Surrogate-model predictions

{"compound": "InGaZnO4 (IGZO)", "space_group": "P2/m", "system": "F–P defect pair (F_O–P_O), long-range-ordered alloy", "method": "estimated HSE06 hybrid DFT", "pairing energy (F_O⁺ + P_O³⁺ -> (F_O-P_O)⁴⁺, positive means attraction) [eV]": -0.82}
{"compound": "diamond cubic silicon", "space_group": "Fd-3m", "system": "vacancy–K defect pair (Vac_Si–K_i)", "method": "surrogate HSE06 hybrid DFT", "pairing energy (Vac_Si²⁻ + K_i⁺ + e⁻ -> (Vac_Si-K_i)²⁻, positive means attraction) [eV]": 1.59}
{"compound": "wurtzite gallium nitride", "system": "Ca–La defect pair (Ca_Ga–La_Ga)", "method": "ML-predicted HSE06 hybrid DFT", "pairing energy (Fermi energy at mid-gap, positive means attraction) [eV]": -0.03}
{"compound": "alpha-Al2O3", "space_group": "R-3c", "system": "Cd on Al's site next to Fe on Al's site", "method": "estimated HSE06 hybrid DFT", "pairing energy (Cd_Al⁰ + Fe_Al²⁺ -> (Cd_Al-Fe_Al)²⁺, positive means attraction) [eV]": 0.31}
{"compound": "4H-silicon carbide", "space_group": "P63mc", "system": "B–Ru defect pair (B_C–Ru_Si)", "method": "surrogate HSE06 hybrid DFT", "pairing energy (neutral defects, positive means attraction) [eV]": 2.21}
{"compound": "monoclinic hafnium oxide", "space_group": "P21/c", "system": "F–N defect pair (F_i–N_i)", "method": "estimated HSE06 hybrid DFT", "pairing energy (F_i⁻ + N_i⁺ -> (F_i-N_i)⁰, positive means attraction) [eV]": 1.02}
{"compound": "2H-molybdenum disulfide", "system": "Al–vacancy defect pair (Al_Mo–Vac_S)", "method": "ML-HSE06 hybrid DFT", "pairing energy (Al_Mo²⁻ + Vac_S⁰ -> (Al_Mo-Vac_S)²⁻, positive means attraction) [eV]": 0.58}
{"compound": "hexagonal lanthanum oxide", "space_group": "P-3m1", "system": "Nb–W defect pair (Nb_La–W_La)", "method": "ML-estimated HSE06 hybrid DFT", "pairing energy (Nb_La⁰ + W_La⁻ -> (Nb_La-W_La)⁻, positive means attraction) [eV]": 0.84}
{"compound": "bixbyite indium oxide", "space_group": "Ia-3", "system": "Zr–Cl defect pair (Zr_In–Cl_i)", "method": "surrogate HSE06 hybrid DFT", "pairing energy (neutral defects, positive means attraction) [eV]": -0.17}
{"compound": "monoclinic zirconia", "space_group": "P21/c", "system": "In–Fe defect pair (In_Zr–Fe_i)", "method": "estimated HSE06 hybrid DFT", "pairing energy (In_Zr⁻ + Fe_i²⁺ -> (In_Zr-Fe_i)⁺, positive means attraction) [eV]": 0.74}
{"compound": "β-silicon nitride", "system": "Hf–Be defect pair (Hf_Si–Be_i)", "method": "ML-HSE06 hybrid DFT", "pairing energy (Hf_Si⁰ + Be_i⁰ -> (Hf_Si-Be_i)⁰, positive means attraction) [eV]": 1.09}
{"compound": "sinoite (disilicon dinitride oxide)", "system": "H in an interstitial position next to vanadium in an interstitial position", "method": "surrogate HSE06 hybrid DFT", "pairing energy (H_i⁺ + vanadium_i³⁺ -> (H_i-vanadium_i)⁴⁺, positive means attraction) [eV]": -1.68}
{"compound": "h-boron nitride", "space_group": "P63/mmc", "system": "Ga–In defect pair (Ga_N–In_B)", "method": "ML-HSE06 hybrid DFT", "pairing energy (neutral defects, positive means attraction) [eV]": 1.57}
{"compound": "HfSiO4", "space_group": "I41/amd", "system": "Ba on Hf's site next to Ti on Si's site", "method": "surrogate HSE06 hybrid DFT", "pairing energy (neutral defects, positive means attraction) [eV]": 0.42}
{"compound": "HfZrO4", "space_group": "Pc", "system": "Ga on Hf's site next to Re on Zr's site, an ordered alloy", "method": "ML-estimated HSE06 hybrid DFT", "pairing energy (Ga_Hf⁻ + Re_Zr⁰ -> (Ga_Hf-Re_Zr)⁻, positive means attraction) [eV]": 0.12}
{"compound": "bixbyite scandium oxide", "system": "Nb–Co defect pair (Nb_Sc–Co_i)", "method": "ML-HSE06 hybrid DFT", "pairing energy (Nb_Sc⁰ + Co_i⁻ -> (Nb_Sc-Co_i)⁻, positive means attraction) [eV]": 0.83}